Approximate values from a learned model

ML-r2SCAN+rVV10 run on cubic Mo3Si(100)/trigonal Ti6O(0001) interface, coincidence cell 2 (remark: this method failed a lab check) finished: work of separation per unit area = 4.9 J m⁻²
ML-r2SCAN+rVV10 run on Fm-3m InTe(110) on Fd-3m Ge(100) (remark: this method failed a lab check) finished: work of separation per unit area = 1.1 J m⁻²
ML-r2SCAN+rVV10 run on cubic CaF2(111)/hexagonal CaIn2P2(0001) interface (remark: this method failed a lab check) finished: work of separation per unit area = 0.4 J m⁻²
ML-r2SCAN+rVV10 run on cubic Yb(110)/orthorhombic TlF(100) interface (remark: this method failed a lab check) finished: work of separation per unit area = 0.9 J m⁻²
ML-r2SCAN+rVV10 run on rhombohedral MgAl2Se4(0001)/tetragonal HgCdTe2(001) [zincblende (100)] interface (remark: this method failed a lab check) finished: work of separation per unit area = 0.2 J m⁻²
ML-r2SCAN+rVV10 run on cubic BaF2(110)/tetragonal PdS(001) interface (remark: this method failed a lab check) finished: work of separation per unit area = 0.5 J m⁻²
ML-r2SCAN+rVV10 run on tetragonal Cu2ZnGeS4(110)/trigonal Ba3MgNb2O9(11-20) interface (remark: this method failed a lab check) finished: work of separation per unit area = 0.9 J m⁻²
ML-r2SCAN+rVV10 run on tetragonal PrSF(001)/monoclinic LuNbO4(010) interface (remark: this method failed a lab check) finished: work of separation per unit area = 1.0 J m⁻²
ML-r2SCAN+rVV10 run on Fm-3m NaF(100) on I4/mmm Li2CN2(213), fit 2 (remark: this method failed a lab check) finished: work of separation per unit area = 0.4 J m⁻²
ML-r2SCAN+rVV10 run on cubic LaRu2(111)/hexagonal Ba4Ta2O9(0001) interface (remark: this method failed a lab check) finished: work of separation per unit area = 1.5 J m⁻²
ML-r2SCAN+rVV10 run on cubic LiI(110)/cubic HfC(100) interface, coincidence cell 2 (remark: this method failed a lab check) finished: work of separation per unit area = 0.5 J m⁻²
ML-r2SCAN+rVV10 run on cubic RbCl(110)/cubic PbTiO3(110) interface (remark: this method failed a lab check) finished: work of separation per unit area = 0.6 J m⁻²
ML-r2SCAN+rVV10 run on cubic Ar(111)/rhombohedral FeBO3(0001) interface (remark: this method failed a lab check) finished: work of separation per unit area = 0.2 J m⁻²
ML-r2SCAN+rVV10 run on rhombohedral AlF3(11-20)/tetragonal SnO2(100) interface (remark: this method failed a lab check) finished: work of separation per unit area = 1.5 J m⁻²
ML-r2SCAN+rVV10 run on C2/m TaSb2(20-1) on I41/amd TiO2(101), fit 2 (remark: this method failed a lab check) finished: work of separation per unit area = 0.4 J m⁻²
ML-r2SCAN+rVV10 run on cubic NdMg2(100)/tetragonal BaAu2O4(100) interface (remark: this method failed a lab check) finished: work of separation per unit area = 5.5 J m⁻²
ML-r2SCAN+rVV10 run on P3121 BeF2(10-11) on Fm-3m MgO(100) (remark: this method failed a lab check) finished: work of separation per unit area = 1.0 J m⁻²
ML-r2SCAN+rVV10 run on cubic Ge(110)/tetragonal HfSiO4(101) interface (remark: this method failed a lab check) finished: work of separation per unit area = 0.8 J m⁻²
ML-r2SCAN+rVV10 run on cubic GaP(111)B/orthorhombic Sr2Sn(100) interface (remark: this method failed a lab check) finished: work of separation per unit area = 1.6 J m⁻²
ML-r2SCAN+rVV10 run on Fm-3m Au(111) on I4/m Ga2Te5(100) (remark: this method failed a lab check) finished: work of separation per unit area = 0.8 J m⁻²
ML-r2SCAN+rVV10 run on Fm-3m Rh2P(100) on Cmc21 SrBi2Ta2O9(100) (remark: this method failed a lab check) finished: work of separation per unit area = 2.3 J m⁻²
ML-r2SCAN+rVV10 run on R-3 CaPdF6(11-20) on Fm-3m NdSb(100) (remark: this method failed a lab check) finished: work of separation per unit area = 2.9 J m⁻²
ML-r2SCAN+rVV10 run on Fm-3m Co(111) on P63/mmc SrAgP(10-10) (remark: this method failed a lab check) finished: work of separation per unit area = 1.8 J m⁻²
ML-r2SCAN+rVV10 run on trigonal PtSe2(0001)/orthorhombic SrY2O4(001) interface (remark: this method failed a lab check) finished: work of separation per unit area = 0.5 J m⁻²
ML-r2SCAN+rVV10 run on orthorhombic SrY2O4(001)/cubic ZnSe(110) interface (remark: this method failed a lab check) finished: work of separation per unit area = 0.8 J m⁻²
ML-r2SCAN+rVV10 run on P63/mmc Re(10-10) on Fm-3m Mg2Sn(111), fit 2 (remark: this method failed a lab check) finished: work of separation per unit area = 2.3 J m⁻²
ML-r2SCAN+rVV10 run on P63/mmc Ti(0001) on P41212 Ti5Si4(101) (remark: this method failed a lab check) finished: work of separation per unit area = 4.3 J m⁻²
ML-r2SCAN+rVV10 run on monoclinic ZrTe3(10-1)/tetragonal AlGaAs2(100) [zincblende (110)] interface, coincidence cell 4 (remark: this method failed a lab check) finished: work of separation per unit area = 0.5 J m⁻²
ML-r2SCAN+rVV10 run on cubic Ta3Al2C(100)/cubic CoSi2(111) interface (remark: this method failed a lab check) finished: work of separation per unit area = 3.6 J m⁻²
ML-r2SCAN+rVV10 run on cubic Na(110)/rhombohedral NaTmS2(0001) interface (remark: this method failed a lab check) finished: work of separation per unit area = 0.5 J m⁻²
ML-r2SCAN+rVV10 run on orthorhombic LaScO3(100)/cubic InP(110) interface (remark: this method failed a lab check) finished: work of separation per unit area = 1.2 J m⁻²
ML-r2SCAN+rVV10 run on cubic FeNi3(100)/rhombohedral AlF3(01-12) interface (remark: this method failed a lab check) finished: work of separation per unit area = 0.5 J m⁻²